Estimated by a model fitted to DFT

[estimated HSE06] 4H-SiC [P63mc], chlorine at a carbon site next to titanium substituting for silicon (remark: shallow levels aren't counted): position of the +1/0 level above the VBM = 2.64 eV
[estimated HSE06] HfO2 [Pca21], Nb on the Hf site next to a Sc_Hf substitution: energy released by the reaction Nb_Hf(-2) + Sc_Hf(-1) → Nb_Hf–Sc_Hf(-3) = -0.17 eV